Estimates for ideal, clean interfaces

| Crystal | Theory | Remark | W<sub>sep</sub> [J/m²] |
|---|---|---|---|
| tetragonal BaTiO<sub>3</sub>(100)/BaGeF<sub>6</sub>(11-20) interface | ML-estimated r2SCAN+rVV10 | - | 0.64 |
| NiCl<sub>2</sub>(0001)/CsAgO(101) interface | ML-estimated r2SCAN+rVV10 | - | 0.19 |
| NdMg<sub>2</sub>(111)/YGa<sub>2</sub>(0001) interface | ML-estimated r2SCAN+rVV10 | - | 2.31 |
| YSb(100)/ThSe(100) interface | ML-estimated r2SCAN+rVV10 | - | 1.01 |
| Tc(0001)/TiGe<sub>2</sub>(010) interface | ML-estimated r2SCAN+rVV10 | - | 3.49 |
| Ag(100)/ferroelectric orthorhombic HfO<sub>2</sub>(100) interface | ML-estimated r2SCAN+rVV10 | this method failed a lab check: work of separation | 0.7 |
| BaAgP(0001)/GaSb(111)A interface | ML-estimated r2SCAN+rVV10 | - | 1.03 |
| Ba<sub>3</sub>In<sub>2</sub>O<sub>6</sub>(001)/SnF<sub>4</sub>(001) interface | ML-estimated r2SCAN+rVV10 | - | 0.41 |